crystal; space group; system; method; result
ScGaNi10Sb3Pd3; #3; -; ML-r2SCAN meta-GGA; spectral reflectance R(λ) at 633 nm 60.9 %
Ag2NiAsF6; P-1; -; ML-r²SCAN+U; ΔE to next VB (same spin) 0.478 eV
Zr2ON2; #12; fluorine in an interstitial position; ML-r²SCAN, against HSE06's band edges; energy separation between the deepest defect level and the nearest band edge 0.98 eV
Ba4PtIr3; Pmm2; -; ML-r2SCAN meta-GGA; average sound velocity 1.58 km/s